Approximate values: calculated results with some random noise added.

We report the approximate r2SCAN migration barrier ΔE_m in all three dimensions (upper limit) for Na_i migration in wurtzite aluminum nitride (No. 186, +1 charge state) (remark: r2SCAN's barrier changed by +0.40 eV from the smaller supercell to the larger, so it may not be converged in the cell's size) as 2.40 eV.
The entry for an interfacial C_Ge or C_Si defect in the Si0.5Ge0.5/Si(001) heterostructure (1.69 x 10^14 cm^-2) (remark: the alloy is an ordered stand-in) records the approximate HSE06 dopant segregation energy (interface minus Si bulk) as 0.08 eV.
In this work, the transition level ε(-2/-3) measured from the VBM for Hf on Al's site next to a vacancy of Al in θ-Al2O3 (C2/m) (remark: at or just beyond a band edge in HSE06) at the approximate HSE06 level is about 6.60 eV.
The approximate r2SCAN prediction for the conduction band discontinuity ΔE_c (positive if higher in Si0.5Ge0.5) of the Si0.5Ge0.5-on-Si(001) heterojunction (remark: the alloy is an ordered stand-in) is 0.2 eV.
Checked the approximate HSE06 energy of segregation to the interface from within GaN for arsenic occupying the nitrogen site at the boundary between the In0.25Ga0.75N layer and the underlying GaN(0001) (2.85 x 10^14 cm^-2) and got about -0.4 eV.
Entry for Cmc21 Ca3Ti2O7 (100) on top of P-4m2 AlGaAs2 (001) [zincblende (100)]: approximate r2SCAN+rVV10 with HSE06 band edges valence band discontinuity ΔE_v (positive if higher in Ca3Ti2O7) = -3.05 eV.
The approximate HSE06 data give the energy at the Ga site in bulk GaN relative to the main interface site for a substitutional Sn impurity (Al or Ga site) at the Al0.25Ga0.75N/GaN(0001) interface (2.85 x 10^14 cm^-2) as -0.05 eV.
The approximate HSE06 number for the transition level ε(+1/0) measured down from the CBM of a defect pair of Y substituting for Hf and H in an interstitial position in hafnon (hafnium silicate) is about 6.7 eV.
